Estimates, from a fitted model

Each compound, then its ML-estimated direct energy gap [electronvolts]
Sn0.96In0.04S [Pnma, no. 62]: 1.26
Cd3O2Cl2: 3.58
Cs3P: 1.08
EuTa7O19: 3.82
VN2 [R-3m]: 1.53
K4GaPO5.9Cu0.1: 4.30
SrErNaSe3: 3.39
Mn2Ga2Se5: 1.35
In1.1772Sc0.7848V0.0228O3 [R-3c, no. 167]: 4.55
Al0.64Ga0.36As: 2.27
CaFe2TeSe2: 0.84
NbSi4P4: 0.99
LaAg2F5: 4.88
(CH3NiH3)3Sb2I9: 2.21
Lu0.15Mg0.85Ti2O5: 4.17
Ca2CdSbAs: 1.41
SiDyNiS3: 1.85
Lu2MnSe4 spinel: 2.07
Cd2Si: 1.10
Sr3As4O13: 5.56
SbSeCl: 2.02
NiYb2Se4: 0.72
Si0.015In0.045Ge0.9Sn0.04: 0.65
SrDyTlSe3: 2.40